Surrogate-model predictions

surrogate r2SCAN+rVV10 run on Yb3Si5(10-11) [P-62m] grown on Nb2GaC(0001) [P63/mmc] finished: ideal work of separation (W_sep) = 3.4 J m⁻²
surrogate r2SCAN+rVV10 run on P4/mbm Nb3Si2(100) on Fm-3m LaMg3(110) finished: ideal work of separation (W_sep) = 2.55 J m⁻²
surrogate r2SCAN+rVV10 run on SrMg2As2(0001) [P-3m1] grown on CdSe(0001)B [P63mc] finished: ideal work of separation (W_sep) = 0.89 J m⁻²
surrogate r2SCAN+rVV10 run on Pd4S(100) [P-421c] grown on Ba5Nb4O15(0001) [P-3m1] (remark: this method failed a lab check: work of separation) finished: ideal work of separation (W_sep) = 1.16 J m⁻²
surrogate r2SCAN+rVV10 run on Na(110)/VSi2(11−21) stack (remark: this method has passed no lab check, and failed one on pairs that react) finished: separation work = 1.07 J m⁻²
surrogate r2SCAN+rVV10 run on HfSi2(021) [Cmcm] grown on V3B2(100) [P4/mbm] finished: ideal work of separation (W_sep) = 4.17 J m⁻²
surrogate r2SCAN+rVV10 run on P4/mmm CoPt(100) on Cmcm HfTe5(021) finished: ideal work of separation (W_sep) = 1.83 J m⁻²
surrogate r2SCAN+rVV10 run on Pm-3m MgAg(110) on Im-3m Nb(111) finished: ideal work of separation (W_sep) = 2.55 J m⁻²
surrogate r2SCAN+rVV10 run on V3B2(110) [P4/mbm] grown on LaSeF(10-12) [P63/mmc] (remark: this method failed a lab check: work of separation) finished: ideal work of separation (W_sep) = 2.07 J m⁻²
surrogate r2SCAN+rVV10 run on Nb3Pt(110) [Pm-3n] grown on Na2S5(001) [Pnma] (remark: this method failed a lab check: work of separation) finished: ideal work of separation (W_sep) = 3.6 J m⁻²
surrogate r2SCAN+rVV10 run on Pbcn Mo2C(010) on Pm-3m ErMg(110) finished: ideal work of separation (W_sep) = 3.68 J m⁻²
surrogate r2SCAN+rVV10 run on NiSb2(101) [Pnnm] grown on GaP(110) [F-43m] (remark: this method failed a lab check: work of separation) finished: ideal work of separation (W_sep) = 0.88 J m⁻²
surrogate r2SCAN+rVV10 run on Ca(111)/ε-TaN-type TaN(11−20) stack (remark: this method has passed no lab check, and failed one on pairs that react) finished: separation work = 2.22 J m⁻²
surrogate r2SCAN+rVV10 run on BaZrO3(110) [Pm-3m] grown on InAs(110) [F-43m] finished: ideal work of separation (W_sep) = 1.1 J m⁻²
surrogate r2SCAN+rVV10 run on Hf5Te4(100) [I4/m] grown on Zr5Te4(100) [I4/m] finished: ideal work of separation (W_sep) = 1.89 J m⁻²
surrogate r2SCAN+rVV10 run on Ni3S2(10-11) [R32] grown on HfW2(100) [Fd-3m] finished: ideal work of separation (W_sep) = 3.66 J m⁻²